Estimates, from a fitted model

For each compound: ML-estimated electron affinity E_A [electron volts]; ML-estimated static dielectric constant; ML-estimated mean atomic volume [Å³]
Zn1.2Sn0.8N2 is 4.1, 13.2, 12.8
C2CdHOP3 is 3.7, 7.4, 17.9
Li2BBr3Cl2 is 2.3, 4.57, 25
SnTe1.92Se0.08 is 4.8, 32.1, 32
TaH6C2SeCl5 is 4.0, 5.4, 17.1
K4Sn5Sb8Se24 is 4.1, 31.8, 29
CrAgTe2 is 4.7, 19.4, 25
cubic Al3SbP2 (space group F-43m, cubic) is 4.3, 10.7, 23